# Learned estimates of DFT results for possibly hypothetical materials (not first-principles results)

| Formula | Functional | Interfacial energy γ [J/m2] |
|---|---|---|
| BeTe (001) covered by Zr3Si2 | ML-r²SCAN | 0.60 |
| β-Ga2O3 (-201) covered by HfAl3 | ML-r²SCAN | -2.85 |
| TiN on BP(001) | ML-r²SCAN | 1.87 |
| O-terminated diamond (111) covered by LaPd5 | ML-r²SCAN | -2.42 |
| AlSb (001) covered by C49-TiSi2 | ML-r²SCAN | 1.19 |
| Ir2Si on Ge(110) | ML-r²SCAN | 0.59 |
| CdSe (10-10) covered by MoNi4 | ML-r²SCAN | 1.17 |
| diamond (100) covered by Cu2Sb | ML-r²SCAN | 4.26 |